Machine-learning estimates, not calculations

Crystal, Functional, Remark, Interface separation energy [J/m²]
LaCu₂(0001)/Sc₂C(101̄0), ML-predicted r2SCAN+rVV10, -, 2.56
BaAg₂(011)/AgInS₂(101), ML-predicted r2SCAN+rVV10, this method failed a lab check: work of separation, 1.36